A fitted model's guesses for known or invented materials:

NaF(100) on a CuInS$_2$(110) substrate was studied in ML-r2SCAN+rVV10 with HSE06 band edges, where its band offset VBM(NaF) − VBM(CuInS$_2$) equals -4.4 eV.
rhombohedral LaAlO$_3$(11$\bar{2}$0) on a tetragonal PbTiO$_3$(100) substrate was studied in ML-r2SCAN+rVV10 with HSE06 band edges, where its band offset VBM(LaAlO$_3$) − VBM(PbTiO$_3$) equals -1.0 eV.
Within ML-r2SCAN+rVV10 with HSE06 band edges, Ca$_2$Ta$_2$O$_7$(100) on a cubic CdS(100) substrate is found to have a band offset VBM(Ca$_2$Ta$_2$O$_7$) − VBM(CdS) of 0.1 eV.
BeO(0001)B on a BP(111)B substrate was studied in ML-r2SCAN+rVV10 with HSE06 band edges, where its band offset VBM(BeO) − VBM(BP) equals -4.7 eV.
trigonal Si$_3$N$_4$(10$\bar{1}$0) on a Sr$_4$As$_2$O(001) substrate was studied in ML-r2SCAN+rVV10 with HSE06 band edges, where its band offset VBM(Si$_3$N$_4$) − VBM(Sr$_4$As$_2$O) equals -2.2 eV.
Within ML-r2SCAN+rVV10 with HSE06 band edges, trigonal Si$_3$N$_4$(10$\bar{1}$0) on a BaSnO$_3$(110) substrate, lattice match 2 is found to have a band offset VBM(Si$_3$N$_4$) − VBM(BaSnO$_3$) of 1.7 eV.
K$_2$O(110) on a CdTe(100) substrate, lattice match 2 was studied in ML-r2SCAN+rVV10 with HSE06 band edges, where its band offset VBM(K$_2$O) − VBM(CdTe) equals -0.1 eV.
Cu$_3$VSe$_4$(110) on a Sb$_2$S$_3$(100) substrate was studied in ML-r2SCAN+rVV10 with HSE06 band edges, where its band offset VBM(Cu$_3$VSe$_4$) − VBM(Sb$_2$S$_3$) equals 0.9 eV.
Within ML-r2SCAN+rVV10 with HSE06 band edges, Fm-3m Mg2Sn(111) on P21/m Zn3Mo2O9(101), fit 2 is found to have a band offset VBM(Mg$_2$Sn) − VBM(Zn$_3$Mo$_2$O$_9$) of 3.9 eV.
Within ML-r2SCAN+rVV10 with HSE06 band edges, C2/m As2Te3(100) on Fm-3m BaS(100) is found to have a band offset VBM(As$_2$Te$_3$) − VBM(BaS) of 0.6 eV.
Within ML-r2SCAN+rVV10 with HSE06 band edges, NaAlF$_4$(010) on a K$_2$PdCl$_6$(110) substrate is found to have a band offset VBM(NaAlF$_4$) − VBM(K$_2$PdCl$_6$) of -1.7 eV.
Within ML-r2SCAN+rVV10 with HSE06 band edges, P-4m2 AlGaAs2(100) [zincblende (110)] on F-43m SiC(111)B is found to have a band offset VBM(AlGaAs$_2$) − VBM(SiC) of 0.8 eV.
Within ML-r2SCAN+rVV10 with HSE06 band edges, Sc$_4$C$_3$(110) on a BaTi$_2$O$_5$(10$\bar{1}$) substrate is found to have a band offset VBM(Sc$_4$C$_3$) − VBM(BaTi$_2$O$_5$) of 3.5 eV.
Within ML-r2SCAN+rVV10 with HSE06 band edges, BaSb$_2$O$_6$(11$\bar{2}$0) on a NaF(100) substrate is found to have a band offset VBM(BaSb$_2$O$_6$) − VBM(NaF) of 1.5 eV.
LiF(100) on a K$_2$S$_3$(110) substrate was studied in ML-r2SCAN+rVV10 with HSE06 band edges, where its band offset VBM(LiF) − VBM(K$_2$S$_3$) equals -5.1 eV.
Within ML-r2SCAN+rVV10 with HSE06 band edges, P-3m1 HfSe2(0001) on Fdd2 PdF4(110), fit 2 is found to have a band offset VBM(HfSe$_2$) − VBM(PdF$_4$) of 2.1 eV.